# Machine-learning estimates for possibly hypothetical materials

We ran ML-r²SCAN on a-Ni-Fe-Co (27 at.% Fe and 13 at.% Co, balance Ni) (remark: a learned potential made the glass) and found that its average coordination number is 12.3.
We ran ML-r²SCAN on a-Fe-B-W-Mn (21 at.% B, 13 at.% W and 11 at.% Mn, balance Fe) (remark: a learned potential made the glass) and found that its average coordination number is 12.2.
When a-Fe-P-Ni (26 at.% P and 25 at.% Ni, balance Fe) is calculated with ML-r²SCAN (remark: a learned potential made the glass), the average coordination number is 11.9.
We ran ML-r2SCAN+rVV10 on melt-quenched amorphous SiB₂.₈₄₆C₂.₄₆₂N₁.₃₈₅ (density 2.586 g/cm³) (remark: a learned potential made the glass; the potential biases the coordination) and found that its average coordination number is 3.5.
When a-Fe-Co-B-Zr (21 at.% Co, 16 at.% B and 6 at.% Zr, balance Fe) is calculated with ML-r²SCAN (remark: a learned potential made the glass), the average coordination number is 12.3.
We ran ML-r2SCAN+rVV10 on melt-quenched amorphous Mg-N-H-O (13 at.% N, 9 at.% H and 5 at.% O, balance Mg, density 1.536 g/cm³) (remark: a learned potential made the glass; the potential biases the coordination) and found that its average coordination number is 7.1.
When melt-quenched amorphous Te-Ge-Se (30 at.% Ge and 19 at.% Se, balance Te) is calculated with ML-r2SCAN+rVV10 (remark: a learned potential made the glass), the average coordination number is 2.6.
When melt-quenched amorphous Ge-Ga-S-Se (25 at.% Ga, 17 at.% S and 14 at.% Se, balance Ge) is calculated with ML-r2SCAN+rVV10 (remark: a learned potential made the glass), the average coordination number is 3.6.
We ran ML-r2SCAN+rVV10 on melt-quenched amorphous Se-In-Sb (26 at.% In and 12 at.% Sb, balance Se) (remark: a learned potential made the glass) and found that its average coordination number is 3.4.
We ran ML-r2SCAN+rVV10 on amorphous Hf41Te59 (remark: a learned potential made the glass) and found that its average coordination number is 6.2.
When amorphous As23Se57Te20 is calculated with ML-r2SCAN+rVV10 (remark: a learned potential made the glass), the average coordination number is 2.3.
When melt-quenched amorphous Te-Sb-Ni (17 at.% Sb and 10 at.% Ni, balance Te) is calculated with ML-r2SCAN+rVV10 (remark: a learned potential made the glass), the average coordination number is 2.9.
When amorphous W57Co43 is calculated with ML-r²SCAN (remark: a learned potential made the glass), the average coordination number is 12.6.
We ran ML-r2SCAN+rVV10 on amorphous Si66B20N14 at 1.848 g/cm³ (remark: a learned potential made the glass; the potential biases the coordination) and found that its average coordination number is 3.7.
We ran ML-r²SCAN on amorphous Ta66B23Ca7Co4 (remark: a learned potential made the glass) and found that its average coordination number is 11.8.
When amorphous Y41H59 at 1.629 g/cm³ is calculated with ML-r2SCAN+rVV10 (remark: a learned potential made the glass; the potential biases the coordination), the average coordination number is 6.5.